Machine-learning estimates, not calculations

Ta₂Ni (110) (I4/mcm)/PdCoO₂ (011̄5) (R3̄m)
functional: surrogate r2SCAN+rVV10
interface separation energy: 4.69 J/m²